According to ML-r2SCAN+rVV10, mercury cadmium sulfide (Hg$_{3}$CdS$_{4}$) (I$\bar{4}$2m) has a Young's modulus of 38.1 GPa.